Estimated by a model fitted to DFT

rutile germanium oxide (P4₂/mnm), interstitial carbon diffusion, net charge 0 / ML-estimated DFT-HSE06 / migration barrier 1.65 eV
LiTaO3 (R3c), Mn migration by the interstitial mechanism, rhombohedral, charge +1 / surrogate DFT-r2SCAN / migration barrier 1.61 eV
θ-aluminium oxide (C2/m), interstitial copper diffusion, doubly positive / surrogate DFT-r2SCAN / migration barrier 0.31 eV
orthorhombic yttrium trifluoride (Pnma), interstitial germanium diffusion, doubly positive / ML-DFT-r2SCAN / migration barrier 1.52 eV
4H-silicon carbide (P6₃mc), interstitial titanium diffusion, triply positive / ML-estimated DFT-HSE06 / migration barrier 2.72 eV
wurtzite aluminum nitride (P6₃mc), interstitial yttrium diffusion, singly positive / ML-estimated DFT-r2SCAN / migration barrier 1.54 eV
rutile stannic oxide (P4₂/mnm), interstitial arsenic diffusion, singly positive / surrogate DFT-r2SCAN / migration barrier 0.89 eV
tetragonal strontium titanium oxide (I4/mcm), interstitial tungsten diffusion, net charge +4 / surrogate DFT-r2SCAN / migration barrier 2.95 eV
zinc-blende cadmium telluride (F4̄3m), interstitial palladium diffusion, singly positive / surrogate DFT-r2SCAN / migration barrier 0.31 eV
YOF (R-3m), As migration by the interstitial mechanism, rhombohedral, charge -1 / estimated DFT-r2SCAN / migration barrier 1.16 eV
rhombohedral lanthanum aluminum oxide (R3̄c), interstitial tantalum diffusion, doubly positive / ML-DFT-HSE06 / migration barrier 1.78 eV
ZrO2 (P42/nmc), S migration by the vacancy mechanism, tetragonal, on O's site, paired with a vacancy of O, charge 0 / estimated DFT-r2SCAN / migration barrier 2.75 eV
diamond-cubic carbon (Fd3̄m), interstitial chromium diffusion, doubly positive / ML-estimated DFT-r2SCAN / migration barrier 2.38 eV
zinc-blende ZnTe (F4̄3m), interstitial germanium diffusion, net charge 0 / surrogate DFT-r2SCAN / migration barrier 0.56 eV
WS2 (P63/mmc), Mo migration by the interstitial mechanism, bulk 2H, charge 0 / estimated DFT-r2SCAN / migration barrier 1.2 eV
zinc-blende aluminum arsenide (F4̄3m), interstitial niobium diffusion, net charge +4 / surrogate DFT-r2SCAN / migration barrier 2.01 eV
zinc-blende gallium(III) phosphide (F4̄3m), vacancy-assisted diffusion of substitutional fluorine on phosphorus sites, triply positive / ML-predicted DFT-r2SCAN / migration barrier 2.37 eV
Si (Fd-3m), Ga migration by the interstitial mechanism, diamond-cubic, charge -1 / estimated DFT-r2SCAN / migration barrier 0.83 eV
Ga2O3 (C2/m), P migration by the interstitial mechanism, β-phase, charge +1 / ML-DFT-r2SCAN / migration barrier 1.02 eV
rock-salt magnesia (Fm3̄m), interstitial antimony diffusion, singly positive / ML-predicted DFT-r2SCAN / migration barrier 0.84 eV
tetragonal stannous oxide (P4/nmm), interstitial molybdenum diffusion, singly positive / estimated DFT-HSE06 / migration barrier 1.05 eV
zinc-blende gallium(III) arsenide (F4̄3m), interstitial rhenium diffusion, singly negative / ML-DFT-HSE06 / migration barrier 1.25 eV
monoclinic hafnium dioxide (P2₁/c), interstitial arsenic diffusion, net charge +5 / ML-DFT-r2SCAN / migration barrier 2.77 eV
hexagonal lanthanum(III) oxide (P3̄m1), interstitial zirconium diffusion, net charge +4 / ML-predicted DFT-r2SCAN / migration barrier 1.68 eV
ZrN (Fm-3m), Cu migration by the vacancy mechanism, rock-salt, on N's site, paired with a vacancy of N / surrogate DFT-r2SCAN / migration barrier 3.61 eV
Si2N2O (Cmc21), Fe migration by the interstitial mechanism, orthorhombic, charge +1 / ML-predicted DFT-r2SCAN / migration barrier 0.46 eV
bixbyite scandium(III) oxide (Ia3̄), vacancy-assisted diffusion of substitutional bromine on oxygen sites, triply positive / ML-estimated DFT-HSE06 / migration barrier 2.03 eV
ordered ferroelectric HZO (Pc), interstitial iron diffusion, singly positive / estimated DFT-r2SCAN / migration barrier 1.97 eV
WC-type tantalum mononitride (P6̄m2), vacancy-assisted diffusion of substitutional gallium on nitrogen sites / estimated DFT-r2SCAN / migration barrier 5.12 eV
bixbyite yttrium(III) oxide (Ia3̄), interstitial lutetium diffusion, triply positive / ML-DFT-r2SCAN / migration barrier 1.91 eV
zircon-type hafnium orthosilicate (I4₁/amd), interstitial palladium diffusion, singly positive / surrogate DFT-r2SCAN / migration barrier 0.4 eV
wurtzite beryllia (P6₃mc), interstitial ruthenium diffusion, net charge +4 / ML-estimated DFT-r2SCAN / migration barrier 2.9 eV